Estimated by a model fitted to DFT

With estimated HSE06, we obtain for the C_N-K_Al pair in wurtzite AlN [P63mc] a fixed-charge binding energy (q = +2) of 3.62 eV.
Calculations on the 0 state of interstitial S atoms in orthorhombic YF3 with ML-predicted HSE06 yield a migration barrier of 0.58 eV.